Estimates for ideal, clean interfaces

ML-r2SCAN+rVV10 predicts that Zr5Al3C(10-11) [P6_3/mcm] with a Pt3Ge2(100) [Pnma] overlayer has a work of separation of 4.21 J/m².
ML-r2SCAN+rVV10 gives Zr2InN(0001) [P6_3/mmc] with a TaRu(110) [P4/mmm] overlayer a work of separation of 4.54 J/m².
ML-r2SCAN+rVV10 gives Y2BiO2(101) [I4/mmm] with a Pt2Si(101) [I4/mmm] overlayer a work of separation of 1.57 J/m².
ML-r2SCAN+rVV10 predicts that RbHoSe2(10-11) [R-3m] with a TiAlN2(001) [P4/mmm] [rock salt (100)] overlayer (remark: this method failed a lab check: work of separation) has a work of separation of 0.65 J/m².
ML-r2SCAN+rVV10 gives Ba2ZrO4(110) [I4/mmm] with a TiO2(110) [P4_2/mnm] overlayer a work of separation of 1.58 J/m².
ML-r2SCAN+rVV10 predicts that SiO2(100) [I-42d] with a ScBO3(10-14) [R-3c] overlayer has a work of separation of 2.29 J/m².
ML-r2SCAN+rVV10 gives Imma BaAg2(112) on I-42d CuGaS2(110) (remark: this method failed a lab check: work of separation) a work of separation of 1.34 J/m².
ML-r2SCAN+rVV10 gives P-6m2 WC(10-10) on Fd-3m LaRu2(111) a work of separation of 3.61 J/m².
ML-r2SCAN+rVV10 gives CdZnTe2(100) [P-4m2] [zincblende (110)] with a Ca2SnO4(010) [Pbam] overlayer a work of separation of 0.59 J/m².
ML-r2SCAN+rVV10 gives SrGd2O4(001) [Pnma] with a ZnSe(110) [F-43m] overlayer a work of separation of 0.59 J/m².
ML-r2SCAN+rVV10 gives Tl(10-11) [P6_3/mmc] with an YGa2(11-20) [P6/mmm] overlayer a work of separation of 1.33 J/m².
ML-r2SCAN+rVV10 predicts that CuBS2(101) [I-42d] with a BaSiO3(001) [P2_12_12_1] overlayer has a work of separation of 0.89 J/m².
ML-r2SCAN+rVV10 gives Cmcm Zr3AlN(021) on Fm-3m Cu(111) a work of separation of 3.54 J/m².
ML-r2SCAN+rVV10 predicts that Mg(0001) on LaScO3(010) (orthorhombic perovskite structure) (remark: this method failed a lab check: a work of adhesion's change between two substrates) has a work of separation of 1.45 J/m².
ML-r2SCAN+rVV10 gives Cmcm HfSi2(001) on I4/mcm W2B(101) a work of separation of 4.27 J/m².
ML-r2SCAN+rVV10 predicts that Mg2PN3(100) [Cmc2_1] with a Pt3Ge(101) [I4/mcm] overlayer (remark: this method failed a lab check: work of separation) has a work of separation of 1.68 J/m².
ML-r2SCAN+rVV10 gives Ga2AsP(100) [P-4m2] [zincblende (110)] with a CuScO2(11-22) [P6_3/mmc] overlayer a work of separation of 1.18 J/m².
ML-r2SCAN+rVV10 predicts that Ba2MgWO6(100) [Fm-3m] with a PrScO3(101) [Pnma] overlayer has a work of separation of 2.51 J/m².
ML-r2SCAN+rVV10 predicts that Mo(100) [Im-3m] with a Pd(110) [Fm-3m] overlayer has a work of separation of 5.22 J/m².
ML-r2SCAN+rVV10 gives a film of Hf(0001) on HfSi2(101) (remark: this method has passed no lab check, and failed one on pairs that react) a work of separation of 3.84 J/m².
ML-r2SCAN+rVV10 predicts that NdZn(100) [Pm-3m] with a LaGa2(0001) [P6/mmm] overlayer has a work of separation of 2.47 J/m².
ML-r2SCAN+rVV10 predicts that As(0001) [R-3m] with an YGe(010) [Cmcm] overlayer has a work of separation of 1.17 J/m².
ML-r2SCAN+rVV10 predicts that Fm-3m TiN(100) on R-3m Sb(0001) has a work of separation of 0.64 J/m².
ML-r2SCAN+rVV10 gives SrZnF4(112) [I4_1/a] with a Cd(0001) [P6_3/mmc] overlayer (remark: this method failed a lab check: work of separation) a work of separation of 0.42 J/m².